A fitted model's guesses for materials that may not exist (not calculations)

VCu₂Ag₃Pt₄Rh₂ in No. 81 | ML-r2SCAN | transverse elastic wave velocity v_t: 2.11 km/s
Pb₂CrO₆ in No. 14 | ML-r2SCAN | transverse elastic wave velocity v_t: 2.19 km/s
Y₂CoPdGa₄ in No. 38 | ML-r2SCAN | transverse elastic wave velocity v_t: 2.56 km/s
CeZnAl in No. 189 | ML-r2SCAN | transverse elastic wave velocity v_t: 2.71 km/s
Hf₂ZnGa₃ in No. 65 | ML-r2SCAN | transverse elastic wave velocity v_t: 2.66 km/s
Ga₇Ni₁₄Sn₃Ru₂ in No. 162 | ML-r2SCAN | transverse elastic wave velocity v_t: 2.54 km/s
La₂TmAs₂Se₃ in No. 107 | ML-r2SCAN+rVV10 | transverse elastic wave velocity v_t: 2.43 km/s
HfZrCu₄ in No. 160 | ML-r2SCAN | transverse elastic wave velocity v_t: 2.52 km/s